Neither calculated nor measured, every value below is a machine-learned model's estimate of what the named method would find. Some random noise has been added.

Going by ML-estimated HSE06, the binding energy (energy cost of separating the pair) for neutral defects for the V_O–Co_Sn pair in α-SnO (No. 129) should be 0.4 eV.
With the ML-estimated HSE06 functional, the complex binding energy (neutral defects, positive if bound) for La on Ga's site next to interstitial Ag in β-Ga2O3 (C2/m) works out to about 0.65 eV.
System: a complex of a Te substitutional on N and Cu in an interstitial position (Te_N–Cu_i) in wurtzite gallium nitride; functional: ML-estimated HSE06; binding energy (positive if they attract) (between neutral defects): 0.0 eV.
Property: E_bind (neutral pair from neutral constituents, positive = bound); system: Cl on O's site next to interstitial S in cubic Sc2O3 (Ia-3); ML-estimated HSE06 value: 3.38 eV.
